Neural-network predictions for possibly hypothetical materials (not first-principles results).

Q: What does ML-r2SCAN give for Ca2 O8 P2 Ra1 (space group R-3, No. 148)?
A: The transverse acoustic velocity is 2.9 km s⁻¹.

Q: What does ML-r2SCAN give for Sc8P4Se3 (space group C2/m)?
A: The reflectance at a wavelength of 633 nm is 27 %.

Q: What does ML-r2SCAN give for CuGa3Au2 (space group P21/m)?
A: The DOS(EF) (with SOC) is 0.29 per eV per atom.

Task: estimate the ML-r2SCAN result for P4 Pd4 Zr3 (space group Immm, No. 71).
Answer: reflectance at a wavelength of 650 nm 50 %